Machine-learning estimates for materials that may not exist:

Compound & Method & Remark & Result \\
\hline
Pbcn CaB2O4(001) on Fm-3m NaI(100) & ML-r²SCAN+rVV10 with HSE06 band edges & - & valence band discontinuity ΔE_v (positive if higher in CaB2O4) -1.73 eV \\
germanium selenide (100) deposited on rhombohedral gallium oxide (10-11), fit 3 & ML-r²SCAN+rVV10 with HSE06 band edges & - & valence band discontinuity ΔE_v (positive if higher in GeSe) 3.80 eV \\
lutetium pyrosilicate (110) deposited on magnesium heptaboride (011) & ML-r²SCAN+rVV10 with HSE06 band edges & - & valence band discontinuity ΔE_v (positive if higher in Lu2Si2O7) -3.48 eV \\
monoclinic gallium oxide (100) deposited on Bi2GeO5(100), fit 2 & ML-r²SCAN+rVV10 with HSE06 band edges & - & valence band discontinuity ΔE_v (positive if higher in Ga2O3) -0.19 eV \\
copper germanium sulfide (010) deposited on gold(III) oxide (110) & ML-r²SCAN+rVV10 with HSE06 band edges & - & valence band discontinuity ΔE_v (positive if higher in Cu2GeS3) 0.73 eV \\
sodium fluoride (100) deposited on lead selenide (100) & ML-r²SCAN+rVV10 with HSE06 band edges & - & valence band discontinuity ΔE_v (positive if higher in NaF) -4.54 eV \\
P212121 BaSiO3(001) on Fd-3m Si(110), fit 3 & ML-r²SCAN+rVV10 with HSE06 band edges & - & valence band discontinuity ΔE_v (positive if higher in BaSiO3) -3.98 eV \\
thorium silicate (100) deposited on cubic cadmium sulfide (110) & ML-r²SCAN+rVV10 with HSE06 band edges & - & valence band discontinuity ΔE_v (positive if higher in ThSiO4) -2.04 eV \\
lithium nitride (11-20) deposited on lithium orthoniobate (100) & ML-r²SCAN+rVV10 with HSE06 band edges & - & valence band discontinuity ΔE_v (positive if higher in Li3N) 3.17 eV \\
NdSF(001) deposited on magnesium oxide (100) & ML-r²SCAN+rVV10 with HSE06 band edges & 4f levels left out & valence band discontinuity ΔE_v (positive if higher in NdSF) -0.50 eV \\
aluminum arsenide (110) deposited on yttrium scandate (110) & ML-r²SCAN+rVV10 with HSE06 band edges & - & valence band discontinuity ΔE_v (positive if higher in AlAs) 2.72 eV \\
Ag2BaSnSe4(010) deposited on tin diselenide (0001) & ML-r²SCAN+rVV10 with HSE06 band edges & - & valence band discontinuity ΔE_v (positive if higher in Ag2BaSnSe4) 1.20 eV \\
Pmna PdP2O6(210) on C2/c CaAl4O7(11-1) & ML-r²SCAN+rVV10 with HSE06 band edges & - & valence band discontinuity ΔE_v (positive if higher in PdP2O6) 0.07 eV \\
HgCdTe2(001) [zincblende (100)] deposited on cubic cadmium selenide (100) & ML-r²SCAN+rVV10 with HSE06 band edges & - & valence band discontinuity ΔE_v (positive if higher in HgCdTe2) 0.56 eV \\
sodium iodide (110) deposited on rhombohedral lanthanum aluminate (11-20) & ML-r²SCAN+rVV10 with HSE06 band edges & - & valence band discontinuity ΔE_v (positive if higher in NaI) 1.07 eV \\
Cu2ZnSiTe4(001) deposited on barium calcium tungstate (001) & ML-r²SCAN+rVV10 with HSE06 band edges & - & valence band discontinuity ΔE_v (positive if higher in Cu2ZnSiTe4) 2.57 eV \\